ML-r2SCAN meta-GGA predicts that Hf₈Cu₃Si₅Pt₆ [P4/nmm] has an intraband plasma energy at the r2SCAN level of 2.54 eV.